All values below are estimates from a machine-learned model of what the named method would give, not calculations or measurements. Some random noise has been added.

The value we adopt for the surrogate r2SCAN meta-GGA separation energy per unit area (after relaxation, impurity kept on the side that minimizes the energy) of BaO-ended BaZrO3(001) coated with Ti(0001), with 8.0 hydrogen atoms per square nanometre at the boundary (remark: not checked against measurements) is about 1.02 J/m².
Question: For 4H-type SiC(10-10) coated with CuAu(101), with manganese at an areal density of 13.7 nm^-2 at the boundary (remark: this method failed its lab check), what is the work of separation (relaxed, with the impurity staying on whichever surface gives the lower energy) in surrogate r2SCAN+rVV10? Answer: 3.2 J/m².
Evaluating the relaxed separation work for a layer of Al(001) on a substrate of MoSi2(001) with an amount of fluorine equivalent to 0.17 ML sandwiched between them (remark: this method has passed no lab check, and failed one on pairs that react) with surrogate r2SCAN+rVV10 gives 1.89 J/m².
The relaxed separation work (lower of the values for leaving the impurity on the film or on the substrate) obtained with surrogate r2SCAN meta-GGA for TiN(110) covered first with 0.15 ML of hydrogen and then with Pd(111) (remark: not checked against measurements) is 3.0 J/m².
According to surrogate r2SCAN meta-GGA, the interfacial work of separation (both surfaces relaxed, impurity retained by the one that binds it more strongly) for the NiAl(110)/Ti5Si3(10-10) stack with 6.6 nitrogen atoms per square nanometre between the layers (remark: not checked against measurements) equals 2.4 J/m².
Q: What is the surrogate r2SCAN+rVV10 relaxed separation work (lower of the values for leaving the impurity on the film or on the substrate) for La(001) on GaN(11-20) with 2.6e14 sulfur atoms per square centimetre where the two meet (remark: this method failed its lab check)? A: about 2.6 J/m².
